Crystal	Space group	System	Functional	Remark	Result
non-crystalline ZnGeOx (Zn:Ge = 82:18)	-	-	ML-r2SCAN+rVV10	a learned potential made the glass	formation energy -1.61 eV/atom
ordered CuIn0.5Al0.5O2	P-3m1	-	ML-HSE06	-	electronic permittivity 4.45
Mg5Ga2/β-Ga2O3(100) Schottky junction	-	-	ML-r2SCAN	-	interface energy -2.29 J/m²
yttrium niobium oxide YNbO4	C2/c	Nb(i) defect	ML-HSE06	further charges may be stable	transition level above valence band (0/-1) 4.34 eV
Al(001) on Ni2Si(210) (Co2Si structure)	-	-	ML-r2SCAN+rVV10	this method failed a lab check	work of separation 3.05 J/m²
Cu(111)–CdF2(110) (fluorite structure) interface	-	-	ML-r2SCAN+rVV10 with HSE06 band edges	-	electron barrier 0.92 eV
titanium niobium carbide TiNb2C	C2/m	-	ML-r2SCAN, quasi-harmonic to first order	-	mean linear thermal expansion at 300 K by r2SCAN 5.4 10⁻⁶/K
cesium strontium plutonium bromide CsSrPuBr6	P-31c	-	ML-r2SCAN+U+rVV10	-	electron effective mass 48 electron masses